Estimates from a network trained on simulations (not calculations)

| Crystal | Symmetry | System | Theory | Result |
|---|---|---|---|---|
| Fe2CoSi3Ge6O21 | P1, triclinic | - | ML-r2SCAN | volume per atom 13 Å^3/atom |
| Ba2SmBO5 | P4/nmm, tetragonal | at a temperature of 300 K | ML-r2SCAN | 90% quantile of the κ_L-weighted phonon frequency distribution 313 1/cm |
| TiTaSnN | P-3m1, trigonal | - | ML-PBEsol | net magnetization 0.00 μB per atom |
| Ti3TaN4 | Pm-3m | - | ML-r2SCAN | vib. free energy (298 K) 42 meV per atom |